Surrogate-model predictions (not simulated directly).

Crystal; Symmetry; Functional; Electron effective mass [m_0]
Hg7I6Li2P8; P-42m; ML-r²SCAN+rVV10; 0.43
cesium lithium rhodium chloride (Cs3LiRhCl8); Pmm2; ML-r²SCAN+rVV10; 10.2
O8SbTlV2; Pnma; ML-r²SCAN; 3.7
BiBrCl3K; P21/c; ML-r²SCAN+rVV10; 1.24